Machine-learning estimates for known or invented materials (not simulated directly).

ML-r2SCAN run on Lu6Th2UPa2Se12O9 (P-1), at 300 K finished: isotopically pure κ_ph = 2.28 W/(m K)
ML-r2SCAN run on Zr6RuCu5 (Cmmm) finished: bulk modulus = 134 GPa
ML-r2SCAN run on Ca4LaBiTa2O12 (P1) finished: optical dielectric constant = 4.46
ML-r²SCAN+rVV10 run on AgZn3GaSe5 (011) (P1) finished: surface energy σ = 0.48 J m⁻²